Estimates from a network trained on simulations for possibly hypothetical materials (not simulated directly)

With ML-DFT-PBEsol, we obtain for PuNF (R-3m) a formation energy of -2.39 eV per atom.